melt-quenched amorphous Hf–Ti–La–Al–O (16.3 at.% Hf, 10.4 at.% Ti, 4.2 at.% La, 3.8 at.% Al and 65.3 at.% O); ML-r²SCAN (remark: a learned potential made the glass); dielectric constant κ (static) 20.9
hafnon (HfSiO$_4$), Hf-site vacancy (V$_\text{Hf}$), growth conditions giving the lowest defect formation energy; ML-r2SCAN with HSE06 band edges (remark: further charges may be stable); defect formation energy at mid-gap 3.42 eV
monoclinic tungsten cobalt boride W$_{15}$CoB$_{16}$ (C2); ML-r²SCAN; electron-phonon resistivity at 300 K 41.8 μΩ cm
Cd$_{0.875}$Zn$_{0.125}$S/MgS$_{0.5625}$Se$_{0.3125}$Te$_{0.125}$ heterojunction grown on InP(001); ML-HSE06 + spin-orbit coupling (remark: this method failed a lab check); conduction band discontinuity ΔE$_c$ (positive if higher in MgS$_{0.5625}$Se$_{0.3125}$Te$_{0.125}$) 1.24 eV
monoclinic ordered Zn$_{0.5}$Cd$_{0.5}$Bi$_4$Se$_7$ (C2/m), (20-3) surface; an ML model of the study of adsorption in HSE06+D4 (starting from r2SCAN+rVV10's structures); CO adsorption energy (HSE06+D4) -0.29 eV
FeCo$_2$Si on a diamond(001) substrate; ML-r2SCAN with HSE06 band edges (remark: this method failed a lab check); Φ$_{Bn}$ 4.35 eV
tetragonal In (I4/mmm), isolated Mn impurity; ML-r²SCAN; solution energy E$_{sol}$ (elemental solute reference) 0.41 eV
amorphous Se13Ga19S68; an ML model of a learned potential; density (d) 2.81 g/cc
Cu2Pa4O11 (C2/c), Se on O's site; an ML model of the study of a defect (r2SCAN, against HSE06's band edges) (remark: further charges may be stable); defect formation energy E$_f$ (E$_F$ at midgap, most favorable chemical potentials) 2.85 eV
orthorhombic intermetallic CoIr (Pnma), (010) surface; an ML model of the study of adsorption in HSE06+D4 (starting from r2SCAN's structures); N adsorption energy (HSE06+D4) -0.68 eV
tetragonal calcium titanium nitride CaTiN$_2$ (P4/nmm); ML-r²SCAN (remark: without LO-TO splitting); highest-frequency Γ mode without LO–TO splitting 836 cm-1
rhombohedral LiMgTiSbO$_6$ (R3), temperature: 300; ML-r²SCAN; direction-averaged phonon thermal conductivity of the isotopically pure crystal at room temperature from the Boltzmann transport equation with r2SCAN 7.9 W m-1 K-1
rhombohedral scandium lanthanum oxide Sc$_3$LaO$_4$ (R-3m), (10-14) surface; ML-r²SCAN; vacuum work function 2.48 eV
orthorhombic intermetallic Co$_3$Ru$_2$Sn$_2$ (Immm), (101) surface; ML-r²SCAN; surface energy γ 1.45 J/m^2
melt-quenched amorphous GeAsSe (atomic ratio Ge:As:Se = 36:29:35); an ML model of a learned potential; density (d) 4.63 g/cc
orthorhombic tungsten chromium cobalt boride WCrCo$_2$B$_2$ (Pmn2$_1$), (111) surface; ML-r²SCAN; surface energy γ 3.30 J/m^2
TiNi8Ga3 (P2/m); ML-r²SCAN; B$_0$ 198 GPa
solid solution of cobalt in palladium at a temperature of 600 K; ML-r²SCAN; ΔG$_{seg}$ at grain boundaries -0.17 eV
cubic gold hafnium germanide Au$_2$HfGe (Fm-3m), neutral Ge-site vacancy (V$_\text{Ge}$), germanium chemical potential at its upper limit; ML-r²SCAN; E$_f$ -0.15 eV
Co$_2$FeAl(100)/Bi$_2$Se$_3$O$_{10}$(100) interface; ML-r2SCAN+rVV10 with HSE06 band edges (remark: this method failed a lab check); Φ$_{Bn}$ 1.75 eV
HfMn2C2 (R-3m), (01-15) surface; ML-RPBE; nitrogen adsorption energy calculated with the RPBE functional -0.69 eV
melt-quenched amorphous Si:H (47 at.% Si and 53 at.% H, mass density 1.691 g cm⁻³); ML-r²SCAN (remark: a learned potential made the glass); dielectric constant κ (static) 7.48
single-layer WSSe (Se side down) contacted by iron(110); ML-r2SCAN+rVV10 with HSE06 band edges (remark: this method failed a lab check); Φ$_{Bn}$ 0.94 eV
Ni2ZrO4 (Pc), (010) surface; ML-r2SCAN+U; valence band maximum below the vacuum level 5.73 eV
In4Ge3O12 (P-62c); ML-r²SCAN; G 52 GPa
melt-quenched amorphous Zr–Al–O (29.9 at.% Zr, 4.1 at.% Al and 66 at.% O); ML-r2SCAN with HSE06's shift (remark: a learned potential made the glass; this method failed a lab check); estimated E$_{Tauc}$ 5.13 eV
boron arsenide (110)/copper gallium sulfide (110); ML-r2SCAN+rVV10 with HSE06 band edges; valence band discontinuity ΔE$_v$ (positive if higher in BAs) 0.87 eV
melt-quenched amorphous Zn–Sn–Al–Ga–O (24.6 at.% Zn, 9.1 at.% Sn, 6 at.% Al, 3.4 at.% Ga and 56.9 at.% O); ML-r2SCAN+rVV10 (remark: a learned potential made the glass); energy of formation from the elements -1.90 eV/atom
orthorhombic mercury barium selenide HgBaSe$_2$ (Pmn2$_1$), interstitial Se (Se$_\text{i}$), growth conditions giving the lowest defect formation energy; ML-r2SCAN+rVV10 with HSE06 band edges (remark: further charges may be stable); defect formation energy at mid-gap 0.84 eV
monoclinic intermetallic HfAgRu (C2/m), (40-1) surface; ML-r²SCAN; surface energy γ 1.69 J/m^2
titanium carbide (100) deposited on barium carbonate (100); ML-r2SCAN+rVV10 (remark: this method failed a lab check); work of separation W$_{sep}$ 0.64 J/m^2
rhombohedral intermetallic Nb$_6$InIr (R-3), (2-1-16) surface; ML-r²SCAN; vacuum work function 3.98 eV